Machine-learning estimates, not calculations

hexagonal lanthanum oxide in P-3m1, defect pair of hafnium substituting for lanthanum and an interstitial nickel atom (Hf_{La}–Ni_{i}) by surrogate HSE06 => E_bind (energy cost of separating the pair) for Hf_{La}′ + Ni_{i}′ → (Hf_{La}-Ni_{i})′′ 0.65 eV
zinc-blende GaSb in F-43m, interstitial Cr next to interstitial K by estimated HSE06 => E_bind (energy cost of separating the pair) for Cr_{i}^{•} + K_{i}^{•} → (Cr_{i}-K_{i})^{••} -0.05 eV
HfO2 in Pca21, Na on Hf's site next to W on Hf's site by ML-HSE06 (remark: shallow levels aren't counted) => (-3/-4) thermodynamic transition level below the conduction band edge 0.78 eV
tetragonal strontium titanate in I4/mcm, defect pair of indium substituting for strontium and sodium substituting for strontium (InSr–NaSr) by estimated HSE06 => E_bind (energy cost of separating the pair) for neutral pair from neutral constituents 2.99 eV
zinc-blende AlAs in F-43m, vacancy of As next to interstitial H by ML-estimated HSE06 => E_bind (energy cost of separating the pair) for V_{As}^{×} + H_{i}′ → (V_{As}-H_{i})′ 1.53 eV
C in Fd-3m, Ba on C's site next to Be on C's site by ML-HSE06 (remark: shallow levels aren't counted) => (+1/0) thermodynamic transition level above the valence band edge 1.64 eV
beta-Si3N4 in P63/m, Te on N's site next to interstitial N by ML-HSE06 => E_bind (energy cost of separating the pair) for Te_{N}^{•} + N_{i}′′′ → (Te_{N}-N_{i})′′ 2.93 eV
Si2N2O in Cmc21, Ru migration by the interstitial mechanism, orthorhombic, charge +1 by ML-predicted r2SCAN => migration barrier 0.64 eV
rock-salt tantalum carbide, diffusion of the Ga_{C}-V_{C} complex by ML-r2SCAN => migration barrier 4.26 eV
B1 magnesium oxide, defect pair of phosphorus substituting for magnesium and strontium substituting for magnesium (PMg–SrMg) by estimated HSE06 (remark: shallow levels aren't counted) => (+3/+1) thermodynamic transition level above the valence band edge 2.91 eV
diamond cubic silicon in Fd-3m, defect pair of antimony at a substitutional site and selenium at a substitutional site (SbSi–SeSi) by ML-HSE06 => E_bind (energy cost of separating the pair) for Sb_{Si}^{•} + Se_{Si}^{•} → (Sb_{Si}-Se_{Si})^{••} -0.23 eV
4H-SiC in P63mc, Se on C's site next to interstitial K by ML-predicted HSE06 => E_bind (energy cost of separating the pair) for n-type limit, E_F = E_c 0.35 eV
cubic zinc selenide, defect pair of chlorine substituting for selenium and yttrium substituting for zinc (ClSe–YZn) by estimated HSE06 => E_bind (energy cost of separating the pair) for Cl_{Se}^{•} + Y_{Zn}^{•} → (Cl_{Se}-Y_{Zn})^{••} -0.28 eV
romarchite (tin monoxide), defect pair of gallium substituting for tin and an interstitial lithium atom (Ga_{Sn}–Li_{i}) by ML-estimated HSE06 => E_bind (energy cost of separating the pair) for p-type limit, E_F = E_v 0.03 eV
zinc-blende boron nitride, defect pair of oxygen substituting for nitrogen and titanium substituting for boron (ON–TiB) by estimated HSE06 => E_bind (energy cost of separating the pair) for O_{N}^{•} + Ti_{B}^{•} → (O_{N}-Ti_{B})^{••} -0.47 eV
ordered Hf0.5Zr0.5O2 in Pc, defect pair of selenium substituting for oxygen and the hafnium vacancy (SeO–VHf), an ordered alloy by ML-estimated HSE06 => E_bind (energy cost of separating the pair) for Se_{O}^{••} + V_{Hf}^{×} → (Se_{O}-V_{Hf})^{••} 5.84 eV